Surrogate-model predictions

According to ML-HSE06, Si on Ga's site next to a vacancy of N in wurtzite GaN (P63mc) (remark: shallow levels aren't counted) has an Ec − ε(1+/0) of 0.57 eV. At the estimated HSE06 level, a gallium substitutional on silicon paired with a vanadium substitutional on silicon in zinc-blende Si0.5Ge0.5 (F-43m) (an ordered alloy) (remark: shallow levels aren't counted) shows an Ec − ε(1−/2−) of 0.14 eV. According to ML-estimated HSE06, a zirconium substitutional on hafnium paired with an interstitial iron atom (Zr(Hf)–Fe(i)) in m-hafnium(IV) oxide (remark: shallow levels aren't counted) has an Ec − ε(4+/3+) of 4.9 eV. According to ML-HSE06, a cadmium substitutional on yttrium paired with a zinc substitutional on yttrium (Cd(Y)–Zn(Y)) in cubic yttrium sesquioxide (remark: shallow levels aren't counted) has an Ec − ε(2+/1+) of 5.15 eV. According to ML-predicted HSE06, a calcium substitutional on gallium paired with a molybdenum substitutional on gallium (Ca(Ga)–Mo(Ga)) in β-gallium sesquioxide (C2/m) (remark: shallow levels aren't counted) has an Ec − ε(0/1−) of 0.57 eV. At the ML-predicted HSE06 level, As on O's site next to interstitial O in monoclinic ZrO2 (P21/c) (remark: shallow levels aren't counted) shows an Ec − ε(1−/3−) of 1.88 eV. At the surrogate HSE06 level, a niobium substitutional on beryllium paired with an oxygen vacancy defect (Nb(Be)–Vac(O)) in wurtzite beryllium monoxide (remark: shallow levels aren't counted) shows an Ec − ε(4+/3+) of 7.99 eV. At the surrogate HSE06 level, a carbon substitutional on selenium paired with an indium substitutional on tungsten (C(Se)–In(W)) in 2H-tungsten(IV) selenide (remark: shallow levels aren't counted) shows an Ec − ε(1−/2−) of 0.71 eV.